Estimated by a model fitted to DFT

[ML-estimated HSE06] monoclinic HfO2, first-neighbour pair formed by H at an interstitial site and the B-on-Hf substitution: stabilization energy of the pair in B_Hf(-2) + H_i(-1) → B_Hf–H_i(-3) = 0.69 eV
[ML-predicted r2SCAN] SiC, interstitially diffusing Ti, q = 0, 3C: kinetic barrier to long-range diffusion = 2.27 eV